Estimates, from a fitted model

ML-estimated thermal conductivity [W/m·K]
Gd<sub>3</sub>Al<sub>5</sub>Se<sub>12</sub> | 1.19
LiCaBeH5 | 4.26
Ta2HgS6 | 3.11
CsBaH<sub>3</sub> [Pm-3m, No. 221] | 1.95
KCaF3 | 4.44
Al<sub>2</sub>Sb<sub>6</sub>Se<sub>5</sub> | 1.01
Gd<sub>2</sub>CdS<sub>4</sub> | 2.36
Co<sub>2</sub>Sn<sub>0.02</sub>Ga<sub>0.98</sub> | 16.6
Ce2.4Tl0.6InO0.87 | 4.38
NaCeTe<sub>2</sub> [R-3m, No. 166] | 1.24
Ni<sub>3</sub>Ga<sub>2</sub>Si<sub>3</sub>O<sub>12</sub> | 4.95
NdOAsSe<sub>2</sub> | 1.45
Lu<sub>3</sub>Al<sub>5</sub>Au<sub>6</sub>O<sub>21</sub> | 4.26
NiIr<sub>2</sub>Se<sub>4</sub> | 1.96
NiGeTe<sub>3</sub> [R-3, No. 148] | 1.83
Cu<sub>3</sub>S<sub>4</sub>F | 3.05